Q: What does ML-DD-RSH-CAM give for Sn at the In position in Ag2In2Te3S (C2) (remark: further charges may be stable)?
A: The (+/0) CTL above the VBM is 1.15 eV.

Task: estimate the ML-r2SCAN+rVV10 with HSE06 band edges result for Sb at the Cl position in NbSeCl3 (P2/c) (remark: further charges may be stable).
Answer: (+/0) CTL above the VBM 0.50 eV

Q: What does ML-HSE06 give for Mg at the Sb position in Sb2O5 (antimony pentoxide) (P3121) (remark: further charges may be stable)?
A: The (+/0) CTL above the VBM is 0.80 eV.

Q: What does ML-HSE06 give for Si at the Ga position in Bi3Ga5O12 (Ia-3d) (remark: further charges may be stable)?
A: The (+/0) CTL above the VBM is 3.99 eV.

Task: estimate the ML-DD-RSH-CAM result for Zr at the Sc position in CuScS2 (P3m1) (remark: further charges may be stable).
Answer: (+/0) CTL above the VBM 1.79 eV

Task: estimate the ML-r2SCAN with HSE06 band edges result for Al on Mg's site in Rb4Mg3H10 (Fddd) (remark: further charges may be stable).
Answer: (+/0) CTL above the VBM 3.75 eV

Q: What does ML-HSE06 give for S at the Si position in SrMg3SiN4 (I41/a) (remark: further charges may be stable)?
A: The (+/0) CTL above the VBM is 2.07 eV.

Task: estimate the ML-r2SCAN with HSE06 band edges result for Al at the Bi position in SrBi6O4(PO4)4 (P-1) (remark: further charges may be stable).
Answer: (+/0) CTL above the VBM 1.02 eV

Q: What does ML-HSE06 give for Cl at the O position in Sr(NO3)2 (strontium nitrate) (Pa-3) (remark: further charges may be stable)?
A: The (+/0) CTL above the VBM is 2.33 eV.

Task: estimate the ML-r2SCAN with HSE06 band edges result for Cl at the O position in MgTiO3 (magnesium titanate) (R-3) (remark: further charges may be stable).
Answer: (+/0) CTL above the VBM 4.17 eV

Q: What does ML-HSE06 give for interstitial Si in MgSiN2 (I-42d) (remark: further charges may be stable)?
A: The (+/0) CTL above the VBM is 3.76 eV.

Q: What does ML-r2SCAN+rVV10 with HSE06 band edges give for Ag at the Cd position in ordered Cd0.875Zn0.125Te (F-43m) (remark: further charges may be stable)?
A: The (+/0) CTL above the VBM is 0.01 eV.